ML estimates.

ML-r2SCAN+U+rVV10 run on Mg(BF4)F(100) [No. 85] finished: surface energy = 0.5 J/m2
ML-r2SCAN meta-GGA run on Cr2CoIr8 [C2/m], (201) surface finished: surface energy = 2.8 J/m2
ML-r2SCAN meta-GGA run on Sc29Ti9Cu35Ir2(312) [No. 123] finished: surface energy = 1.6 J/m2
ML-r2SCAN meta-GGA run on Ti3SiN(101) [No. 62] finished: surface energy = 2.3 J/m2
ML-r2SCAN meta-GGA run on BaRuP3(001) [No. 107] finished: surface energy = 0.7 J/m2
ML-r2SCAN meta-GGA run on YHfCu2P3(01-18) [No. 160] finished: surface energy = 0.8 J/m2
ML-r2SCAN meta-GGA run on Rb4Mg3MnH12 [P63/mmc], (11-24) surface finished: surface energy = 0.4 J/m2
ML-r2SCAN meta-GGA run on LaBi3S6 [P21/m], (100) surface finished: surface energy = 0.3 J/m2
ML-r2SCAN meta-GGA run on Tm2SrGe2 [P4/mbm], (211) surface finished: surface energy = 1.0 J/m2
ML-r2SCAN meta-GGA run on Cs2Bi4Te7(101) [No. 11] finished: surface energy = 0.2 J/m2
ML-r2SCAN meta-GGA run on YSi5 [P6/mmm], (30-31) surface finished: surface energy = 0.7 J/m2
ML-r2SCAN meta-GGA run on LiPrTiO4 [P4/nmm], (101) surface finished: surface energy = 1.0 J/m2
ML-r2SCAN meta-GGA run on La2Sc2Pd3C5(100) [No. 12] finished: surface energy = 1.2 J/m2
ML-r2SCAN meta-GGA run on ZnAgGa(100) [No. 38] finished: surface energy = 0.7 J/m2
ML-r2SCAN meta-GGA run on Y2Rh5Ga2Bi(221) [No. 127] finished: surface energy = 1.4 J/m2
ML-r2SCAN meta-GGA run on Th2Au [I4/mcm], (332) surface finished: surface energy = 1.3 J/m2
ML-r2SCAN meta-GGA run on Ra7LaW8C24(111) [No. 1] finished: surface energy = 0.8 J/m2
ML-r2SCAN+U+rVV10 run on NiSeO3·3H2O(111) [No. 14] finished: surface energy = 0.5 J/m2
ML-r2SCAN meta-GGA run on K2Cu2SnTe4(100) [No. 42] finished: surface energy = 0.2 J/m2
ML-r2SCAN meta-GGA run on Au3Ir7(100) [No. 12] finished: surface energy = 1.4 J/m2
ML-r2SCAN meta-GGA run on LaNiTeO6(010) [No. 5] finished: surface energy = 1.0 J/m2
ML-r2SCAN meta-GGA run on Li2MgSiTe4(101) [No. 82] finished: surface energy = 0.4 J/m2
ML-r2SCAN+rVV10 run on Pd5Pt3As16(0001) [No. 148] finished: surface energy = 1.3 J/m2
ML-r2SCAN meta-GGA run on ScPtIn [P-62m], (20-21) surface finished: surface energy = 1.3 J/m2
ML-r2SCAN meta-GGA run on Sc2HfGe3(001) [No. 63] finished: surface energy = 1.2 J/m2
ML-r2SCAN meta-GGA run on Ga2OsAu(311) [No. 225] finished: surface energy = 0.7 J/m2
ML-r2SCAN meta-GGA run on Hf3Sc12SeN36(110) [No. 225] finished: surface energy = 1.0 J/m2
ML-r2SCAN meta-GGA run on Sr8Ge5Te [I-4], (112) surface finished: surface energy = 0.6 J/m2
ML-r2SCAN meta-GGA run on Ti19B5(213) [No. 47] finished: surface energy = 2.3 J/m2
ML-r2SCAN meta-GGA run on Li4PaPu3S8(01-15) [No. 166] finished: surface energy = 0.6 J/m2
ML-r2SCAN+rVV10 run on LaInBiSb(11-21) [No. 194] finished: surface energy = 0.8 J/m2
ML-r2SCAN meta-GGA run on NbAu(102) [No. 129] finished: surface energy = 1.8 J/m2